Estimated by a model fitted to DFT

1. WC (11-20) [P-6m2]/YPO4 (110) [I4_1/amd]: ML-r²SCAN+rVV10 (remark: this method failed a lab check: work of separation) work of separation per unit area 1.9 J/m^2
2. Pm-3m NiAl(110) on Pmn21 Cu2MgSiS4(010): ML-r²SCAN+rVV10 (remark: this method failed a lab check: work of separation) work of separation per unit area 0.9 J/m^2
3. Y2BiO2 (101) [I4/mmm]/Ca3GeO (121) [Imma]: ML-r²SCAN+rVV10 (remark: this method failed a lab check: work of separation) work of separation per unit area 1.5 J/m^2
4. Pd (111) [Fm-3m]/LaH2 (111) [Fm-3m]: ML-r²SCAN+rVV10 work of separation per unit area 3.6 J/m^2
5. NbRh3 (110) [Pm-3m]/CuInS2 (110) [I-42d]: ML-r²SCAN+rVV10 (remark: this method failed a lab check: work of separation) work of separation per unit area 3.2 J/m^2
6. C2/c Li3TaO4(001) on Pm-3m RbGeI3(100): ML-r²SCAN+rVV10 work of separation per unit area 0.4 J/m^2
7. Mo (110) [Im-3m]/MgCl2 (0001) [P-3m1]: ML-r²SCAN+rVV10 (remark: this method failed a lab check: work of separation) work of separation per unit area 0.3 J/m^2
8. P6222 NbSi2(10-10) on Pm-3m AuZn(100): ML-r²SCAN+rVV10 work of separation per unit area 2.7 J/m^2
9. CuI (110) [F-43m]/As2Se3 (010) [P2_1/c]: ML-r²SCAN+rVV10 work of separation per unit area 0.3 J/m^2
10. Au(111) on BaWO4(101) (scheelite structure): ML-r²SCAN+rVV10 (remark: this method failed a lab check: a work of adhesion's change between two substrates) interface separation energy 0.5 J/m^2
11. HfB2 (0001) [P6/mmm]/Zr5Si3 (0001) [P6_3/mcm]: ML-r²SCAN+rVV10 work of separation per unit area 4.7 J/m^2
12. PrH2 (111) [Fm-3m]/CoSn (0001) [P6/mmm]: ML-r²SCAN+rVV10 work of separation per unit area 2.5 J/m^2
13. LaRh2 (110) [Fd-3m]/TaB2 (10-11) [P6/mmm]: ML-r²SCAN+rVV10 work of separation per unit area 3.3 J/m^2
14. FeSi-type RhSi (001)/Zn (0001) interface: ML-r²SCAN+rVV10 (remark: this method has passed no lab check, and failed one on pairs that react) interface separation energy 1.8 J/m^2
15. LaCuO3 (11-20) [R-3c]/BP (110) [F-43m]: ML-r²SCAN+rVV10 (remark: this method failed a lab check: work of separation) work of separation per unit area 3 J/m^2
16. ZrO2 (110) [Fm-3m]/YNbO4 (010) [C2/c]: ML-r²SCAN+rVV10 work of separation per unit area 1.3 J/m^2
17. Cmcm TaB(010) on C2/m ZnV2O6(201): ML-r²SCAN+rVV10 (remark: this method failed a lab check: work of separation) work of separation per unit area 3.6 J/m^2
18. C2/c LaNbO4(010) on P-3m1 ThCu2P2(10-11): ML-r²SCAN+rVV10 work of separation per unit area 1 J/m^2
19. CdO (100) [Fm-3m]/SrNiF6 (11-20) [R-3m]: ML-r²SCAN+rVV10 work of separation per unit area 0.9 J/m^2
20. Ru (10-11) [P6_3/mmc]/Nb3Au (110) [Pm-3n]: ML-r²SCAN+rVV10 work of separation per unit area 5.5 J/m^2
21. ThGe (100) [Fm-3m]/MoTe2 (0001) [P6_3/mmc]: ML-r²SCAN+rVV10 (remark: this method failed a lab check: work of separation) work of separation per unit area 0.7 J/m^2
22. Ir3Ge7 (110) [Im-3m]/HfMo2 (110) [Fd-3m]: ML-r²SCAN+rVV10 work of separation per unit area 4 J/m^2
23. ZrO2 (100) [P4_2/nmc]/Sb2Te3 (0001) [R-3m]: ML-r²SCAN+rVV10 work of separation per unit area 0.5 J/m^2
24. MnPt (101) [P4/mmm]/Sn (101) [I4_1/amd]: ML-r²SCAN+rVV10 work of separation per unit area 2.1 J/m^2
25. HfB2 (11-20) [P6/mmm]/NiSb (0001) [P6_3/mmc]: ML-r²SCAN+rVV10 work of separation per unit area 4 J/m^2
26. Tc (0001) [P6_3/mmc]/Sr2Sn (001) [Pnma]: ML-r²SCAN+rVV10 (remark: this method failed a lab check: work of separation) work of separation per unit area 1.9 J/m^2
27. P63/mmc PtSn(10-10) on Pm-3m LaMg(110): ML-r²SCAN+rVV10 work of separation per unit area 2.7 J/m^2
28. CuSe2 (010) [Pnnm]/Rb2S3 (010) [Cmc2_1]: ML-r²SCAN+rVV10 (remark: this method failed a lab check: work of separation) work of separation per unit area 0.4 J/m^2
29. LaCd (110) [Pm-3m]/Ta (110) [Im-3m]: ML-r²SCAN+rVV10 work of separation per unit area 2.7 J/m^2
30. P4/nmm LaCuOS(001) on Pmn21 Te2SO7(010): ML-r²SCAN+rVV10 work of separation per unit area 0.3 J/m^2
31. P42/mnm RuO2(100) on P-421c Pd4Se(110): ML-r²SCAN+rVV10 work of separation per unit area 2 J/m^2
32. Ta5B6 (010) [Cmmm]/YP (100) [Fm-3m]: ML-r²SCAN+rVV10 work of separation per unit area 2.1 J/m^2